Surrogate-model predictions

At the ML-estimated r2SCAN+rVV10 level, Im-3m Li(110) on I4/mmm Y2BiO2(001) shows a work of separation W_sep of 1.91 J/m2.

At the ML-estimated r2SCAN+rVV10 level, cubic FeNi3(111) on top of trigonal CaMg2As2(0001) (remark: this method failed a lab check: work of separation) shows a work of separation W_sep of 1.57 J/m2.

At the ML-estimated r2SCAN+rVV10 level, a Pt(001)/MgTiO3(10−14) stack (remark: this method failed a lab check: a work of adhesion's change between two substrates) shows a work of separation W_sep of 1.19 J/m2.

According to ML-estimated r2SCAN+rVV10, a CuZn(110)/polar orthorhombic hafnia-structured HfO2(110) stack (remark: this method failed a lab check: a work of adhesion's change between two substrates) has a work of separation W_sep of 1.34 J/m2.

At the ML-estimated r2SCAN+rVV10 level, P-3m1 Ba5Nb4O15(0001) on Fd-3m ZnGa2O4(111) shows a work of separation W_sep of 2.08 J/m2.

At the ML-estimated r2SCAN+rVV10 level, hexagonal ZrB2(10-11) on top of bcc Ta(111) shows a work of separation W_sep of 3.92 J/m2.

At the ML-estimated r2SCAN+rVV10 level, tetragonal AgGaS2(101) on top of rock-salt KH(110) shows a work of separation W_sep of 0.83 J/m2.

At the ML-estimated r2SCAN+rVV10 level, P63/mmc VP(10-10) on I-42m Ag2ZnSnS4(001) (remark: this method failed a lab check: work of separation) shows a work of separation W_sep of 0.71 J/m2.

At the ML-estimated r2SCAN+rVV10 level, cubic Ni3Ge(111) on top of rhombohedral Al2O3(0001) (remark: this method failed a lab check: work of separation) shows a work of separation W_sep of 1.15 J/m2.

At the ML-estimated r2SCAN+rVV10 level, hexagonal Ni3N(0001) on top of rock-salt CdO(100) (remark: this method failed a lab check: work of separation) shows a work of separation W_sep of 2.05 J/m2.

According to ML-estimated r2SCAN+rVV10, CsCl-type YbPd(110) on top of orthorhombic CaBr2(110) (remark: this method failed a lab check: work of separation) has a work of separation W_sep of 0.68 J/m2.

At the ML-estimated r2SCAN+rVV10 level, fcc Ag(100) on top of tetragonal AgGaS2(103) (remark: this method failed a lab check: work of separation) shows a work of separation W_sep of 1.07 J/m2.

At the ML-estimated r2SCAN+rVV10 level, Ce(111) on Zr-ended ZrB2(0001) (aluminium diboride structure) (remark: this method has passed no lab check, and failed one on pairs that react) shows a work of separation W_sep of 2.96 J/m2.

At the ML-estimated r2SCAN+rVV10 level, tetragonal Ta2Se(001) on top of monoclinic NbTe2(10-1) shows a work of separation W_sep of 0.3 J/m2.

At the ML-estimated r2SCAN+rVV10 level, R-3m B13C2(01-12) on Pna21 CdP2(100) (remark: this method failed a lab check: work of separation) shows a work of separation W_sep of 2.38 J/m2.

According to ML-estimated r2SCAN+rVV10, Cmcm ZrSi(010) on I4/mcm Mo2B(101) has a work of separation W_sep of 3.82 J/m2.

According to ML-estimated r2SCAN+rVV10, hexagonal Ti(10-11) on top of tetragonal Pd4Se(100) has a work of separation W_sep of 5.32 J/m2.

According to ML-estimated r2SCAN+rVV10, C15 MgCu2(111) on top of antiperovskite Ti3AlN(100) has a work of separation W_sep of 3.05 J/m2.

According to ML-estimated r2SCAN+rVV10, hexagonal WSe2(0001) on top of tetragonal RbAgO(110) has a work of separation W_sep of 0.38 J/m2.

According to ML-estimated r2SCAN+rVV10, C2/m CoGe(110) on Fm-3m Al(111) has a work of separation W_sep of 3.2 J/m2.

According to ML-estimated r2SCAN+rVV10, bcc Cs(111) on top of cubic VN(100) has a work of separation W_sep of 0.49 J/m2.

At the ML-estimated r2SCAN+rVV10 level, I4/mmm NbPd3(112) on Fm-3m Ag(110) shows a work of separation W_sep of 2.58 J/m2.

According to ML-estimated r2SCAN+rVV10, hexagonal Zr5Si3(10-10) on top of hexagonal Zr(0001) has a work of separation W_sep of 3.72 J/m2.

According to ML-estimated r2SCAN+rVV10, cubic YB6(111) on top of hexagonal NbN(10-11) has a work of separation W_sep of 2.66 J/m2.